CrFeWO6 (P42nm) was studied in ML-r²SCAN+U, where its average electron effective mass equals 3.6 m_e.
the NbMoC2(10-14) surface (R-3m) was studied in an ML model of the study of adsorption in HSE06 (starting from r²SCAN's structures), where its energy of adsorption of OH from the Heyd–Scuseria–Ernzerhof (HSE06) functional equals -0.13 eV.